Surrogate-model predictions for possibly hypothetical materials (not first-principles results)

amorphous (HfO2)0.953(Y2O3)0.047
functional: ML-r2SCAN
remark: a learned potential made the glass
static dielectric constant: 19.2

amorphous Si0.6K0.34Y0.06O1.46
functional: ML-r2SCAN
remark: a learned potential made the glass
static dielectric constant: 6.29